| compound | symmetry | theory | m_e* [m0] |
|---|---|---|---|
| Co3F13HgRb5 | I4/mmm, tetragonal | ML-DFT-r2SCAN | 1.0 |